{"formula": "Ca5NbN5", "sg": "Pbcm, no. 57", "case": "300 K", "xc": "ML-r²SCAN", "isotope-pure lattice thermal conductivity (LTC) [W/(m·K)]": 4.2}
{"formula": "KAlPaN3", "sg": "Cmcm, no. 63", "case": "N_i center", "xc": "ML-DD-RSH-CAM", "remark": "further charges may be stable", "(-1/0) CTL above the VBM [eV]": 2.24}